Machine-learning estimates, not calculations

ML-estimated HSE06 gives a complex of As occupying one Hf site and the Lu_Hf substitutional defect at nearest-neighbour separation in monoclinic HfO2 a fixed-charge binding energy for As_Hf(+1) + Lu_Hf(0) → As_Hf–Lu_Hf(+1) of 0.43 eV.

surrogate HSE06 predicts that a nearest-neighbor pair of substitutional antimony on the carbon sublattice and substitutional germanium on the carbon sublattice in 4H-SiC has a pair binding energy at total charge +1 of -0.28 eV.

estimated HSE06 gives the Sc_Al-Ti_Al pair in θ-Al2O3 a binding energy when E_F lies at mid-gap of 0.09 eV.